Output of a DFT surrogate for materials that may not exist (not first-principles results).

ML-RPBE run on In3PS3 (Pmn21), (010) surface finished: RPBE ΔE_ads(*C) = 4.2 eV
ML-RPBE run on La3AsP2 (I4/mmm), (101) surface finished: RPBE-calculated adsorption energy E_ads for OH = -0.8 eV
ML-RPBE run on tetragonal Hf₅Pt₄Au (P4/mmm, no. 123), (101) face finished: RPBE ΔE_ads(*C) = 1.6 eV
ML-RPBE run on triclinic Cs₂RhPt₂₉S₄ (P1, no. 1), (012̄) face finished: RPBE ΔE_ads(*H) = -0.4 eV
an ML model of the study of adsorption in HSE06+D4 (starting from r²SCAN's structures) run on NiTe2SeS (R-3), (0001) surface finished: HSE06-D4 adsorption energy of OH = 1.3 eV
an ML model of the study of adsorption in HSE06 (starting from r²SCAN's structures) run on Nb6Al3V9Fe2C10 (P63/mmc), (11-24) surface finished: Ead of O using HSE06 = -2.0 eV
ML-r²SCAN run on HfZrNi4Al2 (P-6m2), (10-10) surface finished: *SH adsorption energy ΔE from r2SCAN = -2.3 eV
ML-r²SCAN run on tetragonal TaNi₁₅Cu₄ (P4/mmm, no. 123), (115) face finished: *H₂O adsorption energy ΔE from r2SCAN = -0.8 eV
an ML model of the study of adsorption in HSE06+D4 (starting from r²SCAN's structures) run on cubic Ni₇Ga₆Ge₂ (Fd3̄m, no. 227), (100) face finished: HSE06-D4 adsorption energy of HCOO = -1.9 eV
ML-RPBE run on YPt3 (P63/mmc), (0001) surface finished: RPBE ΔE_ads(*O) = 0.6 eV
ML-RPBE run on orthorhombic Ta₃NiC (Cmcm, no. 63), (131) face finished: RPBE ΔE_ads(*H) = -0.9 eV
ML-RPBE run on cubic CrP₂ (Pa3̄, no. 205), (110) face finished: RPBE-calculated adsorption energy E_ads for CH₃ = 0.5 eV